Rough figures, taken from calculations and perturbed at random

crystal; symmetry; system; functional; remark; result
β-Ga2O3; -; Li on Ga's site next to S on O's site; approximate HSE06; -; fixed-charge binding energy for Li_Ga(-2) + S_O(+2) → Li_Ga–S_O(0) 2.71 eV
wurtzite GaN; -; vacant nitrogen site beside a silicon atom occupying a gallium site; approximate HSE06; -; thermodynamic +1/0 level above the valence band 2.71 eV
diamond cubic Si; Fd-3m; Au at a site normally held by Si with one Na atom in an interstitial position as its nearest neighbour; approximate HSE06; -; binding energy of the +1 complex -0.15 eV
HfO2; Pca21; Sr on the Hf sublattice and one C atom in place of a host O atom side by side; approximate HSE06; -; fixed-charge binding energy for C_O(-2) + Sr_Hf(-2) → C_O–Sr_Hf(-4) -1.49 eV
4H-SiC; P63mc; O on C's site next to S on C's site; approximate HSE06; -; binding energy evaluated at mid-gap -0.14 eV
monoclinic ZrO2; P21/c; Hf_Zr-O_i pair; approximate HSE06; -; thermodynamic charge transition level (+2/0) from the valence band 1.22 eV
θ-Al2O3; -; As(i) [-1]; approximate r2SCAN; -; energy barrier for diffusion (excluding formation) (along [0 1 0]) 0.18 eV
rutile TiO2; -; nearest-neighbor pair of a F_O substitution and substitutional Al on the Ti sublattice; approximate HSE06; sensitive to the host's soft mode; ε(0/-1) above the valence band maximum 3.41 eV
w-AlN; -; N at an interstitial site paired with interstitial N at nearest-neighbour distance; approximate HSE06; -; binding energy in the neutral charge state 1.56 eV
α-quartz SiO2; -; arsenic substituting for silicon paired with phosphorus on the silicon site; approximate HSE06; the host may rearrange around As_Si–P_Si(0); binding energy of the pair in charge state 0 1.9 eV
wurtzite ZnO; -; interstitial H as a nearest neighbour of Li at a site normally held by Zn; approximate HSE06; "a level of Li_Zn(0) may be missing; Li_Zn probably holds its hole too weakly here"; E_B (neutral) 3.37 eV